Estimates, from a fitted model

# ML-estimated band gap [electronvolts]; ML-estimated maximum zone-centre phonon frequency [cm⁻¹]; ML-estimated Debye θ [K]; ML-estimated formation enthalpy per atom [eV/atom]; ML-estimated H_V [GPa]
Gd2Hg3CuBr2O6 | 2.16, 710, 210, -1.77, 2.80
Na9AlSiC3OCl2 | 2.23, 900, 360, -0.80, 2.46
Tm4Se3S3.9O0.1 | 1.63, 340, 230, -2.13, 3.35
Y4Ta2SnSe4O9 | 1.65, 730, 310, -2.83, 5.6
GaHgSbTe | 0.28, 210, 180, -0.21, 1.74
K2ZrCu2S4 | 1.94, 380, 280, -1.28, 2.47
KSn2As3O12 | 3.74, 980, 380, -1.71, 4.79
orthorhombic BaCaZnP2 (No. 36) | 1.46, 300, 310, -1.10, 4.22